Approximate values from a learned model for known or invented materials (not first-principles results)

We ran ML-r2SCAN on ScIn3 on AlAs(001) and found that its interface energy is 0.36 J/m². When the AlP(001)/V3Pd interface is calculated with ML-r2SCAN, the interface energy is 0.58 J/m².